Surrogate-model predictions for real and hypothetical materials (not calculations).

compound  symmetry  case  method  electron affinity (EA) [eV]
AlP  F-43m  (110) surface, from the bulk band edges  ML-r2SCAN  4.03
GaVO4  Cmcm  (110) surface, from the bulk band edges  ML-HSE06  5.31
sodium tantalum oxide (NaTa₃O₈)  C2/c  (110) facet, from the bulk band edges  ML-r2SCAN  5.04
cesium potassium niobium oxide (CsK₂Nb₃O₉)  P4mm  (110) facet, from the bulk band edges  ML-HSE06  3.76
YCu3Bi4O12  P-1  (12-2) surface, from the bulk band edges  ML-HSE06  4.57
(101)-oriented Tl₂SBr₆ surface  P4/mnc  from the bulk band edges  ML-HSE06  4.66
(001)-oriented Na₇O₂I₂Cl surface  I4/mmm  from the bulk band edges  ML-HSE06  1.54
barium cadmium oxide (BaCd₂O₃)  Cc  (010) facet, from the bulk band edges  ML-HSE06  3.18
(0001)-oriented Li₂(NH₃)₂B₁₂H₁₂ surface  P3̄m1  from the bulk band edges  ML-HSE06  0.61
barium lanthanum oxide (Ba₂LaO₄)  P1  (001) facet, from the bulk band edges  ML-r2SCAN  1.11
Li4Ca2ZnHgI10  P2/m  (001) surface, from the bulk band edges  ML-HSE06  3.24
(101̄0)-oriented Y(ClO₄)₃ surface  P6₃/m  from the bulk band edges  ML-r2SCAN  3.63
Cu3(NO3)2(N3)  Cmc21  (110) surface, from the bulk band edges  ML-r2SCAN  4.31
(0001)-oriented francium fluoride surface  R3̄  from the bulk band edges  ML-r2SCAN  -0.08
CaLa2B10O19  C2  (100) surface, from the bulk band edges  ML-r2SCAN  1.22
strontium cadmium niobium oxide (Sr₃CdNb₂O₉)  P3̄m1  (011̄2) facet, from the bulk band edges  ML-HSE06  1.94
(201̄)-oriented ZrAlSbSe₃O₃ surface  Pm  from the bulk band edges  ML-r2SCAN  5.15
(100)-oriented V₃O₇F surface  Cmmm  from the bulk band edges  ML-HSE06  6.66
Ac2CdS4  Fd-3m  (100) surface, from the bulk band edges  ML-r²SCAN+rVV10  3.81
(111)-oriented Na₂CdMg₃Ga₂S₈ surface  P1  from the bulk band edges  ML-r2SCAN  2.95
(001)-oriented Ca₃NbP₃O surface  Pnma  from the bulk band edges  ML-HSE06  2.29
MnSiO3  C2/c  (010) surface, from the bulk band edges  ML-HSE06  2.42
SnWO4  P2/m  (001) surface, from the bulk band edges  ML-HSE06  4.14
ScNbO4  I41/a  (213) surface, from the bulk band edges  ML-HSE06  3.43
magnesium manganese oxide (Mg₃Mn₆O₁₁)  P3̄m1  (101̄0) facet, from the bulk band edges  ML-r2SCAN  3.69
Ba3Sr2Cd2Ni3O10  I-42d  (001) surface, from the bulk band edges  ML-HSE06  1.36
FrF2  C2/c  (11-1) surface, from the bulk band edges  ML-HSE06  3.69
(001)-oriented CdLaS₂Br surface  C2/m  from the bulk band edges  ML-r2SCAN  3.88
barium copper oxide (BaCu₂O₄)  I4₁/a  (110) facet, from the bulk band edges  ML-HSE06  3.68
(110)-oriented Sr₄Ga₄SiSe₁₂ surface  P4̄2₁c  from the bulk band edges  ML-r²SCAN+rVV10  3.48
magnesium beryllium selenide (MgBeSe₂)  P4̄m2  (112) facet, from the bulk band edges  ML-HSE06  2.91
barium nickel oxide (BaNiO₂)  Cmcm  (110) facet, from the bulk band edges  ML-HSE06  0.42